Rough figures, taken from calculations and perturbed at random

## hexagonal boron nitride, Zr(i) migration, q=+2, unpaired electrons: 2
approximate r2SCAN meta-GGA results
ΔE_m for migration in the (0 0 1) plane: 1.11 eV

## anatase titania, W(i) migration, q=+4
approximate r2SCAN meta-GGA results
barrier to long-range migration in three dimensions: 1.72 eV

## hcp cobalt, vacancy-mediated Pt diffusion on the Co sublattice
approximate r2SCAN meta-GGA results
barrier to long-range migration in three dimensions: 0.34 eV

## zinc-blende gallium(III) phosphide, Ge(i) migration, q=0
approximate r2SCAN meta-GGA results
barrier to long-range migration in three dimensions: 1.27 eV

## 4H-silicon carbide, Ti(i) migration, q=+2, unpaired electrons: 2
approximate r2SCAN meta-GGA results
ΔE_m for migration in the (0 0 1) plane: 2.95 eV